Approximate values from a learned model (not calculations).

Within ML-r2SCAN+rVV10, the CuAu(101)/C-ended MoC(0001) interface (remark: this method failed a lab check) is found to have a work of separation of 3.4 J/m².
Within ML-r2SCAN+rVV10, Pt3Sn(111) on KBr(001) (rock salt structure) (remark: this method failed a lab check) is found to have a work of separation of 0.4 J/m².
Within ML-r2SCAN+rVV10, Mo(110) on Pd2Si(11−21) (Fe2P structure) (remark: this method failed a lab check) is found to have a work of separation of 4.0 J/m².
Within ML-r2SCAN+rVV10, the RuAl(110)/ScPO4(100) interface (remark: this method failed a lab check) is found to have a work of separation of 0.8 J/m².
the TiAl(101)/ScB2(10−11) interface was studied in ML-r2SCAN+rVV10 (remark: this method failed a lab check), where its work of separation equals 3.2 J/m².
Within ML-r2SCAN+rVV10, the Re(0001)/Mo-ended SrMoO3(001) interface (remark: this method failed a lab check) is found to have a work of separation of 2.9 J/m².
Within ML-r2SCAN+rVV10, the W(110)/diamond-type C(111) interface (remark: this method failed a lab check) is found to have a work of separation of 3.0 J/m².
the Cu3Au(111)/α-cristobalite-type SiO2(111) interface was studied in ML-r2SCAN+rVV10 (remark: this method failed a lab check), where its work of separation equals 0.6 J/m².
Within ML-r2SCAN+rVV10, the Rh(111)/Ti-ended CaTiO3(010) interface (remark: this method failed a lab check) is found to have a work of separation of 1.7 J/m².
the Fe(110)/Nb-ended Nb2AlC(0001) interface was studied in ML-r2SCAN+rVV10 (remark: this method failed a lab check), where its work of separation equals 5.1 J/m².
Within ML-r2SCAN+rVV10, the Cd(0001)/MoB(110) interface (remark: this method failed a lab check) is found to have a work of separation of 1.8 J/m².
the La(111)/brookite-type TiO2(001) interface was studied in ML-r2SCAN+rVV10 (remark: this method failed a lab check), where its work of separation equals 2.4 J/m².
the CuZn(110)/N-ended Ta2N(0001) interface was studied in ML-r2SCAN+rVV10 (remark: this method failed a lab check), where its work of separation equals 1.7 J/m².
the Na(110)/ZrC(001) interface was studied in ML-r2SCAN+rVV10 (remark: this method failed a lab check), where its work of separation equals 0.9 J/m².
the Al3Sc(111)/WC-ended W2C(110) interface was studied in ML-r2SCAN+rVV10 (remark: this method failed a lab check), where its work of separation equals 3.6 J/m².
Within ML-r2SCAN+rVV10, the Pt(001)/YF3(111) interface (remark: this method failed a lab check) is found to have a work of separation of 0.6 J/m².
Within ML-r2SCAN+rVV10, the Y(0001)/LaAlO3(10−14) interface (remark: this method failed a lab check) is found to have a work of separation of 1.9 J/m².
the Rh(001)/InTaO4(−111) interface was studied in ML-r2SCAN+rVV10 (remark: this method failed a lab check), where its work of separation equals 1.6 J/m².
Sr(001) on GaN(10−10) (wurtzite structure) was studied in ML-r2SCAN+rVV10 (remark: this method failed a lab check), where its work of separation equals 1.6 J/m².
the NiAl(110)/anatase-type TiO2(001) interface was studied in ML-r2SCAN+rVV10 (remark: this method failed a lab check), where its work of separation equals 1.2 J/m².
the Hf(0001)/ZrC(001) interface was studied in ML-r2SCAN+rVV10 (remark: this method failed a lab check), where its work of separation equals 3.2 J/m².
Within ML-r2SCAN+rVV10, the Re(0001)/YAlO3(100) interface (remark: this method failed a lab check) is found to have a work of separation of 1.6 J/m².
Ce(001) on Sn-ended SrSnO3(010) (orthorhombic perovskite structure) was studied in ML-r2SCAN+rVV10 (remark: this method failed a lab check), where its work of separation equals 3.9 J/m².
the Ni(001)/Ta2C(01−11) interface was studied in ML-r2SCAN+rVV10 (remark: this method failed a lab check), where its work of separation equals 4.5 J/m².
the Sr(111)/CaF2(110) interface was studied in ML-r2SCAN+rVV10 (remark: this method failed a lab check), where its work of separation equals 0.6 J/m².
the Al(111)/ZrN(110) interface was studied in ML-r2SCAN+rVV10 (remark: this method failed a lab check), where its work of separation equals 2.7 J/m².
Within ML-r2SCAN+rVV10, Nb(110) on N-ended TaN(10−12) (tungsten carbide structure) (remark: this method failed a lab check) is found to have a work of separation of 4.0 J/m².
Within ML-r2SCAN+rVV10, the Mo(110)/OsO2(110) interface (remark: this method failed a lab check) is found to have a work of separation of 3.9 J/m².
the Co(0001)/Hf-ended SrHfO3(101) interface was studied in ML-r2SCAN+rVV10 (remark: this method failed a lab check), where its work of separation equals 1.6 J/m².
Within ML-r2SCAN+rVV10, the Os(0001)/BaO-ended BaSnO3(001) interface (remark: this method failed a lab check) is found to have a work of separation of 0.7 J/m².
Within ML-r2SCAN+rVV10, the CuZn(110)/BiOCl(001) interface (remark: this method failed a lab check) is found to have a work of separation of 0.3 J/m².
Within ML-r2SCAN+rVV10, the NiAl(110)/PbF2(110) interface (remark: this method failed a lab check) is found to have a work of separation of 0.7 J/m².